AsSbSeS glass (atomic ratio As:Sb:Se:S = 12:23:62:3) by ML-r2SCAN+rVV10 (remark: a learned potential made the glass) -> elastic modulus (E) 18.0 GPa
Zr–Sr–O glass (30.3 at.% Zr, 4.5 at.% Sr and 65.2 at.% O) by ML-r2SCAN+rVV10 (remark: a learned potential made the glass) -> elastic modulus (E) 123 GPa
amorphous Zr70Hf21Al9 oxynitride with 41% N by ML-r2SCAN+rVV10 (remark: a learned potential made the glass) -> elastic modulus (E) 153 GPa
SnGeSiTe glass (atomic ratio Sn:Ge:Si:Te = 45:18:29:8) by ML-r2SCAN+rVV10 (remark: a learned potential made the glass) -> elastic modulus (E) 60 GPa
Y–Ta–O glass (18.2 at.% Y, 15.5 at.% Ta and 66.2 at.% O) by ML-r2SCAN+rVV10 (remark: a learned potential made the glass) -> elastic modulus (E) 108 GPa
Al–Hf–La–Nb–O glass (13 at.% Al, 11.6 at.% Hf, 7.6 at.% La, 4 at.% Nb and 63.9 at.% O) by ML-r2SCAN+rVV10 (remark: a learned potential made the glass) -> elastic modulus (E) 118 GPa
Si–Ba–P–O glass (17 at.% Si, 15.9 at.% Ba, 4.9 at.% P and 62.2 at.% O) by ML-r2SCAN+rVV10 (remark: a learned potential made the glass) -> elastic modulus (E) 48.6 GPa
amorphous Al54Co46 oxynitride with 15% N by ML-r2SCAN+rVV10 (remark: a learned potential made the glass) -> elastic modulus (E) 140 GPa
SnBiTeS glass (atomic ratio Sn:Bi:Te:S = 47:7:37:9) by ML-r2SCAN+rVV10 (remark: a learned potential made the glass) -> elastic modulus (E) 26.9 GPa
amorphous Ni56Mo31Ca13 by ML-r²SCAN (remark: a learned potential made the glass; the modulus is about 15% above a fully relaxed glass's) -> elastic modulus (E) 98 GPa
amorphous Ga86Zn14 oxide by ML-r2SCAN+rVV10 (remark: a learned potential made the glass) -> elastic modulus (E) 111 GPa
amorphous Ge42H58 at 1.704 g/cm³ by ML-r2SCAN+rVV10 (remark: a learned potential made the glass) -> elastic modulus (E) 41.0 GPa
Ge–Ga–La–O glass (15.5 at.% Ge, 11.4 at.% Ga, 10 at.% La and 63.1 at.% O) by ML-r2SCAN+rVV10 (remark: a learned potential made the glass) -> elastic modulus (E) 80 GPa
Al–Mg–Nb–O glass (27.5 at.% Al, 10.7 at.% Mg, 2.9 at.% Nb and 59 at.% O) by ML-r2SCAN+rVV10 (remark: a learned potential made the glass) -> elastic modulus (E) 139 GPa
Ta–Si–Y–O glass (13.2 at.% Ta, 12.9 at.% Si, 6.1 at.% Y and 67.8 at.% O) by ML-r2SCAN+rVV10 (remark: a learned potential made the glass) -> elastic modulus (E) 80 GPa
amorphous B72H22C6 at 1.928 g/cm³ by ML-r2SCAN+rVV10 (remark: a learned potential made the glass) -> elastic modulus (E) 207 GPa